Estimates, from a fitted model

For each compound: ML-estimated energy gap [eV]; ML-estimated low-frequency dielectric constant
CuBi$_{0.8}$As$_{0.2}$SF: 1.39 30.6
Eu$_5$Ge$_2$P$_6$: 0.85 16.2
Fe0.98Hg0.02Te2: 0.34 27.7
MgK2O2: 4.31 9.4
B$_2$Li$_3$Nb$_{0.8}$O$_{12}$Ta$_{2.2}$: 4.14 28.3
AgO$_3$PPb (P2$_1$/c): 3.22 17.4
Al$_6$BaCd$_4$GeS$_{16}$: 3.52 8.9
BiFe2HO5: 1.91 27.3
Dy$_{0.05}$Sm$_{0.95}$AlO$_3$: 6.47 19.0
Cu$_2$O$_{0.9}$N$_{0.1}$: 2.33 7.3
As$_4$B$_4$CdSe: 1.85 11.1
ScP$_{0.92}$V$_{0.08}$O$_4$: 5.03 10.2
Cu0.1Na0.9OH: 3.46 7.0
Sn0.1Ca0.9Se: 2.99 13.5
SiSb$_{0.8}$P$_{0.2}$: 1.29 14.6
Cl$_4$H$_4$LaN: 6.27 7.2